Estimated by a model fitted to DFT

Formula  Method  Work of interfacial separation [J m⁻²]
cubic Na(110)/hexagonal AlB₂(101̄2)  estimated r²SCAN+rVV10  1.49
tetragonal HgCdTe₂(100) [zincblende (110)]/rhombohedral AgScO₂(011̄2)  estimated r²SCAN+rVV10  0.64
tetragonal Ta₂Ni(110)/cubic MgCu₂(111)  estimated r²SCAN+rVV10  4.45
tetragonal LaCuOSe(102)/cubic PtAs₂(100)  estimated r²SCAN+rVV10  0.85